| compound | theory | remark | result |
|---|---|---|---|
| a-Si-B-O-N (cation ratio Si:B = 78:22, N/(N+O) = 0.62) | ML-r2SCAN+rVV10 | a learned potential made the glass | density 2.65 g/cm³ |
| a-Ga–As–S (14 at.% Ga, 12 at.% As and 74 at.% S) | ML-HSE06 | a learned potential made the glass | predicted E<sub>g</sub> excluding tail states 2.34 eV |
| a-Sb–Te (29 at.% Sb and 71 at.% Te) | ML-r2SCAN+D3 | a learned potential made the glass | predicted E<sub>g</sub> excluding tail states 0.85 eV |
| amorphous Si6Fe8Se46Te40 | ML-r2SCAN+rVV10 | a learned potential made the glass | density 4.87 g/cm³ |